Machine-learning estimates for real and hypothetical materials (not calculations):

[ML-r2SCAN+rVV10] ordered SrSe0.5S0.5 in R3m, no. 160, S and Se on each other's sites, charge: 0: formation energy of a pair of neighbouring anti-site defects = 0.0 eV
[ML-DFT (r2SCAN)] Ti8Ru13Ge7 in P6_3mc, no. 186: estimated band-gap energy = 0.0 eV
[ML-r2SCAN+rVV10] amorphous Te88Ge7Ag5 (remark: a learned potential made the glass): modulus of elasticity in tension = 22 GPa
[an ML model of a dielectric-dependent hybrid with spin–orbit coupling] NaSbO3/PbSnO3 heterostructure, coherently strained to (001)-oriented PrScO3 (remark: this method failed a lab check): band offset CBM(PbSnO3) − CBM(NaSbO3) = 1.4 eV
[ML-r2SCAN+D4] PtTi2 in P-3m1, no. 164: shear modulus = 75 GPa
[ML-hybrid DFT (HSE06)] C3H7BrFN in P2_1/c, no. 14: estimated band-gap energy = 6.2 eV
[ML-r2SCAN with HSE06 band edges] Nb3Os on InAs(110) (remark: this method failed a lab check): Schottky barrier to the conduction band = -0.5 eV
[ML-r2SCAN, quasi-harmonic to first order] SrMg2Ge2O7 in Cmmm, no. 65: αV/3 at room temperature (r2SCAN) = 9 ×10⁻⁶ K⁻¹
[ML-r2SCAN+rVV10] CsLaP4O12(110) surface in P2_1, no. 4: specific surface energy = 0.6 J/m²
[ML-hybrid DFT (HSE06)] Mg32TeSeS30 in P3, no. 143: high-frequency relative permittivity = 4.2
[ML-DFT (r2SCAN)] rhodium in Fm-3m, no. 225, dilute Ni solute: ΔH_sol (elemental solute reference) = 0.2 eV
[ML-BEEF-vdW] La4Ni17P3Rh in R-3m: estimated band-gap energy = 0.0 eV